Machine-learning estimates, not calculations

ML-estimated HSE06 predicts that the nitrogen-arsenic pair (N(O)–As(Hf)) in HfO2 (No. 29) (remark: shallow levels aren't counted) has a transition level above valence band (-2/-4) of 5.14 eV.
ML-HSE06 gives the zinc-gold pair (Zn(Si)–Au(Si)) in c-Si (remark: shallow levels aren't counted) a transition level above valence band (0/-1) of 0.38 eV.
estimated HSE06 predicts that the antimony-cobalt pair (Sb(Si)–Co(C)) in 3C-SiC (remark: shallow levels aren't counted) has a transition level above valence band (+1/0) of 1.17 eV.
ML-estimated HSE06 gives C on N's site next to Sr on Ga's site in wurtzite GaN (P63mc) (remark: shallow levels aren't counted) a transition level above valence band (+2/0) of 0.83 eV.